Estimated by a model fitted to DFT

When the cubic LiH(100)/monoclinic BiSe2(100) interface is calculated with ML-estimated r2SCAN+rVV10, the work of separation per unit area is 0.41 J/m².